ML-hybrid DFT (HSE06) predicts that C$_{13}$H$_{14}$FNO$_2$S$_2$Si(010) surface in P$\bar{1}$, triclinic (from the bulk band edges) has an ionization potential of 5.7 eV.

ML-DFT (r2SCAN) predicts that Fe$_7$GaO$_{12}$(21$\bar{1}$) surface in C2/c, monoclinic (from the bulk band edges) has an ionization potential of 6.5 eV.